Estimated by a model fitted to DFT

1. bixbyite In2O3 (Ia-3), complex of the O_i defect and Na at an interstitial site at nearest-neighbour separation: estimated HSE06 binding energy for all-neutral constituents 0.4 eV
2. ferroelectric orthorhombic HfO2, one Mn atom in an interstitial position next to W occupying one Hf site: estimated HSE06 binding energy for W_Hf(-1) + Mn_i(-1) → W_Hf–Mn_i(-2) 0.87 eV
3. α-Al2O3, complex of substitutional Be on the Al sublattice and a V_Al vacancy: ML-estimated HSE06 defect-pair binding energy for Be_Al(0) + v_Al(+1) → Be_Al–v_Al(+1) 1.05 eV
4. rutile GeO2, C on O's site next to interstitial N: estimated HSE06 binding energy (attraction positive) for C_O(0) + N_i(0) → C_O–N_i(0) 2.13 eV